Properties predicted by machine learning:

With ML-r2SCAN meta-GGA, we obtain for Ti$_{4}$MnFe (C2/m, No. 12) an intraband plasma frequency of 3.30 eV.

Calculations on MgNiSn (Pnma) with ML-r2SCAN meta-GGA yield an intraband plasma frequency of 4.60 eV.